# Predictions of a model fitted to DFT for real and hypothetical materials

ML-r2SCAN meta-GGA predicts that Na2CaMg3Al2Se8 [P1] has an electronic permittivity of 4.3.